Estimates only: a machine-learned model predicted what each named method would give, and no value below is a calculation or measurement. Some random noise has been added.

The short answer is that the surrogate r2SCAN work of separation after relaxation for TiN(110) (rock salt structure) coated with Ir(111), with 11.1 atoms of C per square nanometre at the boundary (remark: not checked against measurements) is about 3.59 J/m².
Turning to Ba occupying one Ga site as a nearest neighbour of F substituting for N in wurtzite GaN, the surrogate HSE06 pair binding energy (neutral charge states, negative if unbound) amounts to 4.3 eV.
Surrogate HSE06 predicts the pair dissociation energy (energy needed to split the neutral pair into isolated neutral defects) for a single Zn atom replacing Ga and one Y atom in place of a host Ga atom on neighbouring sites in Ga2O3 to be 0.79 eV.
For Se substituting for Ge with an interstitial Ni atom as its nearest neighbour in germanium, the surrogate HSE06 binding energy (cost of moving the two defects far apart, all species neutral) is 0.7 eV.
Property: binding energy (separated minus paired, all defects neutral); system: the 1NN complex of the F-on-As substitution with substitutional Si on the As site in In0.5Ga0.5As, with In and Ga in alternate (001) planes (the real alloy is mostly random); surrogate HSE06 value: 0.9 eV.
For an overlayer of TiN(001) on α-cristobalite-type SiO2(001) with 6.3e14 O atoms per square centimetre at the buried interface (remark: not checked against measurements), the relaxed separation work (lower of the values for leaving the impurity on the film or on the substrate) expected from surrogate r2SCAN is about 1.7 J/m².
Surrogate HSE06 | substitutional Ag on the Si site adjacent to one C atom in an interstitial position in SiGe (remark: all defects neutral) | binding energy | about 0.8 eV
In the case of an extra Zn atom between lattice sites at the junction of Zn and SiGe(110) (remark: an idealized interface), the best-site segregation energy (interface minus semiconductor interior) from surrogate r2SCAN is about -2.3 eV.
Method: surrogate HSE06; property: total neutral-cluster binding energy; structure: the AlTe3V complex in germanium; value: about 7.3 eV.
If surrogate HSE06 is used for a single Sc atom replacing Si directly beside the As-on-C substitution in 4H-SiC, the resulting neutral complex binding energy is about 1.99 eV.
For substitutional As on the Ge site adjacent to substitutional Co on the Si site in SiGe (F-43m), the pair binding energy (energy of the isolated neutral defects minus that of the neutral pair) expected from surrogate HSE06 is about 1.7 eV.
